Sn$_{23}$Rh$_{6}$ (Fm-3m, No. 225), (111) facet / ML-r²SCAN / E$_{ads}$(H) from r2SCAN: 0.01 eV
ReNbSi (P-62m, No. 189), (11-21) facet / ML-RPBE / ΔE_S (RPBE): -2.37 eV
TaNb2Al (P42/mmc), (112) surface / ML-RPBE / ΔE_Cl (RPBE): -2.28 eV
Ag4Ge (I4/m), (130) surface / ML-r²SCAN / E$_{ads}$(H) from r2SCAN: 0.10 eV
GaPd$_{3}$Sb (P-6m2, No. 187), (0001) facet / ML-RPBE / COOH adsorption energy (RPBE): -0.17 eV
Sr$_{3}$Ge$_{2}$Sn$_{3}$ (Cmcm, No. 63), (010) facet / ML-RPBE / ΔE_H (RPBE): 0.12 eV
CaSiAsO (P4/nmm, No. 129), (102) facet / ML-RPBE / OH adsorption energy (RPBE): -1.17 eV
Cr$_{3}$Mg$_{2}$ScS$_{8}$ (R-3m, No. 166), (10-17) facet / ML-RPBE / ΔE_H (RPBE): 0.20 eV